SiO₂(011̄1) [P3₂21]/Ca₂Si(100) [Pnma] heterojunction by ML-r²SCAN+rVV10 with HSE06 band edges -> band offset VBM(SiO₂) − VBM(Ca₂Si) -5.62 eV